Machine-learning estimates, not calculations

According to ML-r2SCAN+rVV10, the face-centered cubic Pb(100)/tetragonal BaHI(001) interface (remark: this method failed a lab check: work of separation) has a work of separation W_sep of 0.25 J/m^2.

At the ML-r2SCAN+rVV10 level, Fm-3m Al(110) on Pnma PdSi(101) shows a work of separation W_sep of 2.18 J/m^2.